Estimates for ideal, clean interfaces

Crystal	Method	Remark	Work of separation per unit area [J/m^2]
Im-3m W(111) grown on Fm-3m HoS(100)	surrogate r2SCAN+rVV10	-	2.41
C2/m CuAl(11-2) grown on I4/mmm SnF4(001)	surrogate r2SCAN+rVV10	this method failed a lab check: work of separation	1.55
Im-3m Nb(100) grown on Pm-3n Nb3Au(100)	surrogate r2SCAN+rVV10	-	4.44
P63/mmc Lu(0001) grown on Fm-3m RbH(100)	surrogate r2SCAN+rVV10	this method failed a lab check: work of separation	1.01